Estimates from a network trained on simulations for real and hypothetical materials (not calculations):

With ML-HSE06, we obtain for Ca3P2 (P-3m1) a predicted direct band gap of 2.38 eV.